formula  symmetry  method  remark  top zone-centre optical mode [cm^-1]
Ac<sub>3</sub>Al<sub>11</sub>Si<sub>6</sub>O<sub>33</sub>  R3c  ML-r2SCANh  without LO-TO splitting  1077
AgCuZn<sub>2</sub>Au<sub>2</sub>Si<sub>2</sub>Te<sub>8</sub>  P1  ML-DFT-r2SCAN  without LO-TO splitting  356
BaCaSnGeTe4  Pm  ML-r2SCAN+rVV10  without LO-TO splitting  192
CuAmOSe  P4/nmm  ML-DFT-r2SCAN  without LO-TO splitting  435
Ca<sub>2</sub>Fe(PS<sub>4</sub>)<sub>2</sub>  P-1  ML-r2SCAN+U  without LO-TO splitting  593
FeIn<sub>2</sub>SeS<sub>3</sub>  C2/m  ML-r2SCAN+U  without LO-TO splitting  320
ZnHfTeO<sub>6</sub>  P312  ML-DFT-r2SCAN  without LO-TO splitting  714
SrSb<sub>2</sub>S<sub>4</sub>  P2<sub>1</sub>/c  ML-r2SCAN+rVV10  without LO-TO splitting  350